# ML estimates for materials that may not exist (not calculations)

Formula, Theory, Remark, Mass density [g/cm^3]
amorphous Bi₁₁Sb₄Te₈₅, ML-r²SCAN+rVV10, a learned potential made the glass, 5.96